- t-HfO2 (101)/AlPO4 (0001): ML-r2SCAN+rVV10 with HSE06 band edges valence offset (film less substrate) 0.75 eV
- Ba4As2O (110)/Ba2ZnO3 (001): ML-r2SCAN+rVV10 with HSE06 band edges valence offset (film less substrate) 2.87 eV